Task: estimate the ML-r2SCAN meta-GGA result for the (100) surface of LiCaCd(AlF4)F4 (space group I-4m2).
Answer: ionisation energy 9.0 eV